Rough figures, taken from calculations and perturbed at random.

We report the approximate HSE06 segregation energy (from the interior of Si0.5Ge0.5) for Cl as an interstitial at the interface of Si0.5Ge0.5 on Si(110) (1.19×10¹⁴ per cm²) (remark: the alloy is an ordered stand-in) as about 0.01 eV.
Here the hole barrier from the lower sheet into the upper for Sb2Te3 on BiBrTe (remark: this method failed a lab check: barrier for holes) is given by approximate r2SCAN+rVV10 with HSE06 band edges as -0.25 eV.
Using approximate PBE0, we find that the transition level above valence band (+1/0) for Ba on Hf's site next to W on Hf's site in monoclinic HfO2 (P21/c) is 1.48 eV.
Our approximate HSE06 estimate of the migration barrier (in all three dimensions) for Br migration by the interstitial mechanism in GaSb (F-43m, zinc-blende, charge -1) (remark: In r2SCAN, at the highest saddle, a mostly filled level lies 0.26 eV above the host's conduction edge, so with that method's gap the defect may not hold this charge there) is 1.4 eV.
For C_Ge at the a-Ti$_{0.50}$(Si,Ge)0.50/Si$_{0.5}$Ge$_{0.5}$ contact (plane 5, site 3, 3 Ge + 1 Si neighbours, sample 9), approximate r2SCAN (Ansatz, on VASP's structure) gives the segregation energy from the bulk as about 0.19 eV.
The table lists the approximate r2SCAN migration barrier (in all three dimensions) for Ga migration by the vacancy mechanism in Co (P63/mmc, hcp, on Co's site, paired with a vacancy of Co) as about 0.71 eV.
Approximate HSE06 metastable transition level below conduction band (-2/-3) for C on O's site next to Mg on Zr's site in monoclinic ZrO2 (P21/c): 1.48 eV.
If approximate PBE0 is used for a complex of an aluminum-on-lanthanum substitution and an interstitial hydrogen atom in hexagonal lanthana, the resulting binding energy (positive if they attract) (Al_La(0) + H_i(+1) → Al_La–H_i(+1)) is about 0.41 eV.
We report the approximate r2SCAN+rVV10 unrelaxed work of separation for Bi$_2$Se$_3$ monolayer contacted by TiC (100) as 0.1 J/m².
Approximate r2SCAN+rVV10 predicts the work of separation for the NbO$_2$ (100)/SiC (110) (F$\bar{4}$3m) interface to be about 2.74 J/m².
In this work, the energy relative to the main interface site (in place of As, in the interior of GaAs) for S in place of As or P at the interface of In0.5Ga0.5P on GaAs(001) (1.56×10¹⁴ per cm²) at the approximate r2SCAN level is 0.21 eV.
Method: approximate r2SCAN+rVV10 with HSE06 band edges; property: conduction offset (film less substrate); structure: ZnTe (110) on RbPrSe$_2$ (10$\bar{1}$4) (remark: 4f levels left out); value: 0.85 eV.
The approximate HSE06 number for the segregation energy (from the interior of In0.5Al0.5P) of tellurium occupying the phosphorus site at the boundary between the In$_{0.5}$Al$_{0.5}$P layer and the underlying In$_{0.5}$Ga$_{0.5}$P(001) (areal density 1.55 × 10¹⁴ cm⁻²) is -0.04 eV.
Method: approximate r2SCAN+rVV10 with HSE06 band edges; property: hole barrier from the lower sheet into the upper; structure: the WSSe/WSe$_2$ vdW heterojunction (remark: this method failed a lab check: barrier for holes); value: 0.2 eV.
